Neural-network predictions for real and hypothetical materials:

formula & theory & remark & result \\
\hline
β-Al0.75Ga1.25O3/β-AlGaO3 on β-Al0.5In0.25Ga1.25O3(001) & an ML model of a dielectric-dependent hybrid + spin-orbit coupling & this method failed a lab check & electron barrier from the first layer into the second 0.26 eV \\
Rb3AuO(100) [Pm-3m] contacted by NbN(10-10) [P-6m2] & ML-r2SCAN+rVV10 with HSE06 band edges & this method failed a lab check & electron barrier 0.42 eV \\